Output of a DFT surrogate.

ML-r²SCAN run on AgLa2AlO5 (I4/mcm) finished: formation energy = -2.97 eV atom⁻¹